Learned estimates of DFT results for known or invented materials

Calculations on bilayer Ni2AsTe2 with ML-r2SCAN+rVV10 (remark: this method failed a lab check) yield a work of adhesion of 0.379 J/m^2.

Calculations on Mg3Al2Ge3O12 (No. 123) with ML-DFT-HSE06 yield a predicted band gap of 5.31 eV.

With ML-r2SCAN+rVV10, we obtain for amorphous As23Ge77 (remark: a learned potential made the glass) a modulus of elasticity of 64 GPa.

With an ML model of a dielectric-dependent hybrid with spin–orbit coupling, we obtain for the β-(AlxGa1−x)2O3 (x = 0.25)/β-Al1.25In0.25Ga0.5O3 interface grown on β-Al1.5Ga0.5O3(010) (remark: this method failed a lab check) a conduction band discontinuity ΔEc (positive if higher in β-Al1.25In0.25Ga0.5O3) of 0.21 eV.

Calculations on the (0001) surface of Ca6N3ICl2 (No. 164) with ML-DFT-r2SCAN yield an IP of 5.56 eV.

Calculations on BaSr7Al8H40 (No. 1) with ML-GW (G₀W₀@r2SCAN) yield a predicted band gap of 5.43 eV.

Calculations on HfMo2 on ZnO(000-1) with ML-r2SCAN with HSE06 band edges (remark: this method failed a lab check) yield a Schottky barrier height for electrons of 0.13 eV.

With ML-DFT-r2SCAN, we obtain for Tl3Mg2F7 (I4/mmm) a predicted band gap of 4.23 eV.